Properties predicted by machine learning for real and hypothetical materials (not first-principles results).

formula	space group	case	method	remark	result
Ag8SiS6	P321, no. 150	at 300 K	ML-r2SCAN	-	lattice thermal conductivity at a crystallite size of 100 nm 0.385 W m-1 K-1
EuPSe3	P2_1/c, no. 14	-	ML-r2SCAN and HSE06	-	lattice contribution to the static dielectric constant 4.08
Ni2Pd8La	Pmmm	-	ML-r2SCAN	-	magnetization 0.187 T
P4/mmm TiAl(001) on I-42m Zr3GeO8(101)	-	-	ML-r2SCAN+rVV10	-	interface dipole potential step ΔV 2.21 eV
SrLaCuSeS2	Cmcm, no. 63	-	ML-r2SCAN+SOC	-	k-linear conduction-band spin-splitting coefficient 0.0000 eV Å
B2 YAl	-	-	ML-r2SCAN	-	ρ 4.11 g/cm^3
Tl2ZnSnTeS3	Cm	-	ML-r2SCAN+rVV10	-	estimated lowest direct energy gap with spin–orbit effects 0.84 eV
Ni2Rh5Pd	I4/mmm	-	ML-r2SCAN	-	C11 361 GPa
Cs2HgPdCl6	I4/mmm, no. 139	-	ML-r2SCAN+rVV10 shifted to the HSE06 gap	-	birefringence Δn at 589 nm 0.72
Sc4CaP2	Cmcm, no. 63	-	ML-r2SCAN	-	Drude plasma energy (maximum over directions) 2.70 eV
Au2CuTaTe4	P-42m, no. 111	-	ML-r2SCAN+SOC	-	valence-band spin-splitting constant 0.2230 eV Å
Ga4GeSb2Te	I-42m	-	ML-r2SCAN+rVV10	-	lattice vibrational free energy at 298 K -35 meV per atom
BaZnP2O7	P-1, no. 2	-	ML-r2SCAN	-	lattice vibrational free energy at 100 K 84.9 meV per atom
Tc2Fe3Si	I4_1/amd, no. 141	-	ML-r2SCAN	-	reflectance at 650 nm 61.6 %
Au3Co4Al	I4/mmm	-	ML-r2SCAN	-	interband ε2 at 1 eV 39.9
amorphous Ge-Se-Sb-Ga (35 at.% Se, 21 at.% Sb and 6 at.% Ga, balance Ge)	-	-	ML-r2SCAN+rVV10	a learned potential made the glass	⟨CN⟩ 3.2